Pt12InSn3 (space group P4/mmm) | ML-r2SCAN | shear modulus: 72 GPa
amorphous Se-Ga (48 at.% Ga, balance Se) | ML-r²SCAN+rVV10 (remark: a learned potential made the glass) | density: 4.88 g/cm³
Sr2CuAgP2 (space group P-6m2) | ML-r2SCAN | hole mass: 0.211 m_e
Co6GeSi(30-31) surface (space group P-6m2) | an ML model of the study of adsorption in HSE06 (starting from r²SCAN's structures) | adsorption energy of O by HSE06: -0.08 eV